{"formula": "Cu (100) contact to SnO monolayer", "xc": "ML-r2SCAN+rVV10 with HSE06 band edges", "remark": "this method failed a lab check", "electron barrier [eV]": 1.59}
{"formula": "Bi (0001) contact to GaSe monolayer", "xc": "ML-r2SCAN+rVV10 with HSE06 band edges", "remark": "this method failed a lab check", "electron barrier [eV]": 0.64}
{"formula": "PdBi₂ contact to ZrS₂ monolayer", "xc": "ML-r2SCAN+rVV10 with HSE06 band edges", "remark": "this method failed a lab check", "electron barrier [eV]": 0.28}
{"formula": "Sb (01-12) contact to PtS₂ monolayer", "xc": "ML-r2SCAN+rVV10 with HSE06 band edges", "remark": "this method failed a lab check", "electron barrier [eV]": 0.62}
{"formula": "Al (100) contact to α-In₂Se₃ monolayer (octahedral In down)", "xc": "ML-r2SCAN+rVV10 with HSE06 band edges", "remark": "this method failed a lab check", "electron barrier [eV]": -0.01}
{"formula": "Ir (110) contact to h-BN monolayer", "xc": "ML-r2SCAN+rVV10 with HSE06 band edges", "remark": "this method failed a lab check", "electron barrier [eV]": 2.42}
{"formula": "monolayer MoSe2 on Cd(10-10)", "xc": "ML-r2SCAN+rVV10 with HSE06 band edges", "remark": "this method failed a lab check", "electron barrier [eV]": 0.55}
{"formula": "CuZn (110) contact to GaS monolayer", "xc": "ML-r2SCAN+rVV10 with HSE06 band edges", "remark": "this method failed a lab check", "electron barrier [eV]": 0.87}
{"formula": "monolayer HfSe2 on NiSi2(110)", "xc": "ML-r2SCAN+rVV10 with HSE06 band edges", "remark": "this method failed a lab check", "electron barrier [eV]": 0.30}
{"formula": "monolayer antimonene on Mo(110)", "xc": "ML-r2SCAN+rVV10 with HSE06 band edges", "remark": "this method failed a lab check", "electron barrier [eV]": 0.83}
{"formula": "PtTe contact to ZrSe₃ monolayer", "xc": "ML-r2SCAN+rVV10 with HSE06 band edges", "remark": "this method failed a lab check", "electron barrier [eV]": 0.42}
{"formula": "VN (100) contact to WSe₂ monolayer", "xc": "ML-r2SCAN+rVV10 with HSE06 band edges", "remark": "this method failed a lab check", "electron barrier [eV]": 0.43}
{"formula": "NbSe₂ contact to PbI₂ monolayer", "xc": "ML-r2SCAN+rVV10 with HSE06 band edges", "remark": "this method failed a lab check", "electron barrier [eV]": 1.51}
{"formula": "PtTe contact to BiOBr monolayer", "xc": "ML-r2SCAN+rVV10 with HSE06 band edges", "remark": "this method failed a lab check", "electron barrier [eV]": -0.04}
{"formula": "Rh (111) contact to SnS₂ monolayer", "xc": "ML-r2SCAN+rVV10 with HSE06 band edges", "remark": "this method failed a lab check", "electron barrier [eV]": 0.43}
{"formula": "TiS₂ contact to HfSe₂ monolayer", "xc": "ML-r2SCAN+rVV10 with HSE06 band edges", "remark": "this method failed a lab check", "electron barrier [eV]": 1.03}